Learned estimates of DFT results for materials that may not exist.

[ML-DFT (r2SCAN)] amorphous SiO2/HfO2 stack with an oxide layer whose cations are 75% yttrium and 25% thorium (remark: a learned potential made the glass; this method failed a lab check; the HfO2 is largely crystalline): threshold voltage shift = -0.380 V
[ML-DFT (r2SCAN)] amorphous SiO2/HfO2 with an oxide layer of 75% Ti and 25% P (remark: a learned potential made the glass; this method failed a lab check; the HfO2 is largely crystalline): threshold voltage shift = -0.207 V
[ML-DFT (r2SCAN)] amorphous SiO2/HfO2 stack with an oxide layer whose cations are 75% boron and 25% lithium (remark: a learned potential made the glass; this method failed a lab check; the HfO2 is largely crystalline): threshold voltage shift = -0.582 V
[ML-DFT (r2SCAN)] amorphous SiO2/HfO2 stack with an oxide layer whose cations are 75% polonium and 25% tellurium (remark: a learned potential made the glass; this method failed a lab check; the HfO2 is largely crystalline): threshold voltage shift = -0.891 V
[ML-DFT (r2SCAN)] amorphous SiO2/HfO2 stack with an oxide layer whose cations are 75% gallium and 25% neodymium (remark: a learned potential made the glass; this method failed a lab check; the HfO2 is largely crystalline): threshold voltage shift = -0.122 V
[ML-DFT (r2SCAN)] amorphous SiO2/HfO2 with an oxide layer of 75% Ti and 25% Tc (remark: a learned potential made the glass; this method failed a lab check; the HfO2 is largely crystalline): threshold voltage shift = -0.243 V
[ML-DFT (r2SCAN)] amorphous SiO2/HfO2 stack with an oxide layer whose cations are 75% vanadium and 25% niobium (remark: a learned potential made the glass; this method failed a lab check; the HfO2 is largely crystalline): threshold voltage shift = -0.245 V
[ML-DFT (r2SCAN)] amorphous SiO2/HfO2 stack with an oxide layer whose cations are 75% tin and 25% europium (remark: a learned potential made the glass; this method failed a lab check; the HfO2 is largely crystalline): threshold voltage shift = -0.118 V
[ML-DFT (r2SCAN)] amorphous SiO2/HfO2 stack with an oxide layer whose cations are 50% rubidium and 50% zirconium (remark: a learned potential made the glass; this method failed a lab check; the HfO2 is largely crystalline): threshold voltage shift = -1.154 V
[ML-DFT (r2SCAN)] SiO2/HfO2 (amorphous, dipole layer: U oxide) (remark: a learned potential made the glass; this method failed a lab check; the HfO2 is largely crystalline): threshold voltage shift = -0.257 V
[ML-DFT (r2SCAN)] amorphous SiO2/HfO2 with an oxide layer of 75% Nd and 25% Sn (remark: a learned potential made the glass; this method failed a lab check; the HfO2 is largely crystalline): threshold voltage shift = -0.462 V
[ML-DFT (r2SCAN)] amorphous SiO2/HfO2 stack with an oxide layer whose cations are 75% scandium and 25% terbium (remark: a learned potential made the glass; this method failed a lab check; the HfO2 is largely crystalline): threshold voltage shift = -0.199 V
[ML-DFT (r2SCAN)] amorphous SiO2/HfO2 stack with an oxide layer whose cations are 50% rubidium and 50% tantalum (remark: a learned potential made the glass; this method failed a lab check; the HfO2 is largely crystalline): threshold voltage shift = -1.183 V
[ML-DFT (r2SCAN)] a-SiO2/a-HfO2 interface with Ac–U oxide interlayer (cation ratio 50:50, total cation dose 3.6×10¹⁴ cm⁻²) (remark: a learned potential made the glass; this method failed a lab check; the HfO2 is largely crystalline): threshold voltage shift = -0.335 V
[ML-DFT (r2SCAN)] amorphous SiO2/HfO2 stack with an oxide layer whose cations are 75% cesium and 25% sodium (remark: a learned potential made the glass; this method failed a lab check; the HfO2 is largely crystalline): threshold voltage shift = -2.174 V
[ML-DFT (r2SCAN)] amorphous SiO2/HfO2 stack with an oxide layer whose cations are 75% magnesium and 25% bismuth (remark: a learned potential made the glass; this method failed a lab check; the HfO2 is largely crystalline): threshold voltage shift = -0.520 V
[ML-DFT (r2SCAN)] amorphous SiO2/HfO2 stack with an oxide layer whose cations are 75% dysprosium and 25% cerium (remark: a learned potential made the glass; this method failed a lab check; the HfO2 is largely crystalline): threshold voltage shift = -0.437 V
[ML-DFT (r2SCAN)] amorphous SiO2/HfO2 with an oxide layer of 75% V and 25% Tl (remark: a learned potential made the glass; this method failed a lab check; the HfO2 is largely crystalline): threshold voltage shift = -0.515 V
[ML-DFT (r2SCAN)] amorphous SiO2/HfO2 stack with an oxide layer whose cations are 75% promethium and 25% calcium (remark: a learned potential made the glass; this method failed a lab check; the HfO2 is largely crystalline): threshold voltage shift = -0.666 V
[ML-DFT (r2SCAN)] amorphous SiO2/HfO2 stack with an oxide layer whose cations are 75% sodium and 25% phosphorus (remark: a learned potential made the glass; this method failed a lab check; the HfO2 is largely crystalline): threshold voltage shift = -1.279 V
[ML-DFT (r2SCAN)] amorphous SiO2/HfO2 stack with an oxide layer whose cations are 75% thorium and 25% strontium (remark: a learned potential made the glass; this method failed a lab check; the HfO2 is largely crystalline): threshold voltage shift = -0.614 V
[ML-DFT (r2SCAN)] amorphous SiO2/HfO2 with an oxide layer of 75% Y and 25% Mg (remark: a learned potential made the glass; this method failed a lab check; the HfO2 is largely crystalline): threshold voltage shift = -0.390 V
[ML-DFT (r2SCAN)] amorphous SiO2/HfO2 stack with an oxide layer whose cations are 75% beryllium and 25% gallium (remark: a learned potential made the glass; this method failed a lab check; the HfO2 is largely crystalline): threshold voltage shift = 0.136 V
[ML-DFT (r2SCAN)] amorphous SiO2/HfO2 stack with an oxide layer whose cations are 75% phosphorus and 25% gallium (remark: a learned potential made the glass; this method failed a lab check; the HfO2 is largely crystalline): threshold voltage shift = -0.298 V
[ML-DFT (r2SCAN)] amorphous SiO2/HfO2 with an oxide layer of 75% W and 25% Sc (remark: a learned potential made the glass; this method failed a lab check; the HfO2 is largely crystalline): threshold voltage shift = -0.156 V
[ML-DFT (r2SCAN)] amorphous SiO2/HfO2 with an oxide layer of 75% La and 25% Ca (remark: a learned potential made the glass; this method failed a lab check; the HfO2 is largely crystalline): threshold voltage shift = -0.736 V
[ML-DFT (r2SCAN)] amorphous SiO2/HfO2 stack with an oxide layer whose cations are 50% magnesium and 50% praseodymium (remark: a learned potential made the glass; this method failed a lab check; the HfO2 is largely crystalline): threshold voltage shift = -0.495 V
[ML-DFT (r2SCAN)] amorphous SiO2/HfO2 stack with an oxide layer whose cations are 75% aluminum and 25% titanium (remark: a learned potential made the glass; this method failed a lab check; the HfO2 is largely crystalline): threshold voltage shift = 0.170 V
[ML-DFT (r2SCAN)] amorphous SiO2/HfO2 stack with an oxide layer whose cations are 50% boron and 50% samarium (remark: a learned potential made the glass; this method failed a lab check; the HfO2 is largely crystalline): threshold voltage shift = -0.336 V
[ML-DFT (r2SCAN)] amorphous SiO2/HfO2 stack with an oxide layer whose cations are 50% tin and 50% uranium (remark: a learned potential made the glass; this method failed a lab check; the HfO2 is largely crystalline): threshold voltage shift = -0.140 V
[ML-DFT (r2SCAN)] amorphous SiO2/HfO2 stack with an oxide layer whose cations are 50% indium and 50% neodymium (remark: a learned potential made the glass; this method failed a lab check; the HfO2 is largely crystalline): threshold voltage shift = -0.383 V